Predictions of a model fitted to DFT (not first-principles results).

ML-r2SCAN+rVV10 run on Cd3 Mn1 Te4 in Pmm2 finished: ΔE_f = -0.51 eV/atom
ML-r2SCAN with hybrid band edges run on amorphous Zr0.7Ge0.3O2 on SiGe (remark: a learned potential made the glass; this method failed a lab check) finished: CBO (barrier for electrons) = 1.59 eV
ML-DFT-r2SCAN run on Ni3 Zr1 in P63/mmc, Ni/Zr site exchange, charge: 0 finished: E_f (close antisite pair) = 3.45 eV
ML-r2SCAN+rVV10 with HSE06 band edges run on ZrC (100) contact to monolayer ZrNCl (remark: this method failed a lab check) finished: n-type SBH = 0.05 eV
an ML model of a dielectric-dependent hybrid + spin-orbit coupling run on β-(Al0.125Ga0.875)2O3–β-Al0.25In0.5Ga1.25O3 heterointerface, (010) orientation, at the in-plane lattice constant of β-Al0.5In0.25Ga1.25O3 (remark: this method failed a lab check) finished: E_c(second layer) - E_c(first layer) = -0.51 eV
ML-DD-RSH-CAM run on F2 Hg1 O3 W1 in P-1, V_F (remark: further charges may be stable) finished: charge-state transition level (0/+) referenced to the VBM = 4.83 eV
ML-r2SCAN+rVV10 run on Br1 Na1 Nd2 O6 in P-1 finished: conduction-band effective mass = 1.42 mₑ
ML-r2SCAN+rVV10 run on amorphous 76SiO2-24CaO (mol%) (remark: a learned potential made the glass) finished: Young's modulus = 66 GPa